Rough figures, taken from calculations and perturbed at random

According to approximate HSE06, a vacancy on the Hf site paired with an extra, interstitial H atom in monoclinic HfO2 (remark: the host may rearrange around v_Hf–H_i(+1); the host may rearrange around v_Hf–H_i(0)) has a ε(+1/0) referenced to the valence band edge of 1.32 eV. According to approximate HSE06, the Si-on-Ga substitution directly beside the V_N defect in wurtzite GaN has a ε(+1/0) above the valence band maximum of 3.07 eV. At the approximate HSE06 level, the 1NN complex of a single O vacancy with interstitial H in α-Al2O3 (remark: the atom fills the vacancy) shows a thermodynamic charge transition level (+1/-1) from the valence band of 6.91 eV.